Surrogate-model predictions

According to estimated HSE06, the Mn–vacancy complex (Mn_Al–V_Al) in alpha-aluminium oxide has an association energy (> 0 is attractive) for Mn_Al⁰ + V_Al³⁻ → (Mn_Al-V_Al)³⁻ of 0.5 eV. According to ML-HSE06, the Li–Sr complex (Li_Hf–Sr_Hf) in baddeleyite-type hafnium dioxide has an association energy (> 0 is attractive) for Fermi level at the conduction band minimum of -0.89 eV. According to surrogate HSE06, the P–Ni complex (P_Si–Niᵢ) in 3C-silicon carbide (remark: shallow levels aren't counted) has a (2+/+) level relative to the valence band maximum of 0.34 eV.